Surrogate-model predictions

ML-DFT-HSE06 gives a nearest-neighbor C_Hf–F_i pair in monoclinic HfO2 (remark: shallow levels aren't counted) a transition level above valence band (0/-1) of 1.38 eV.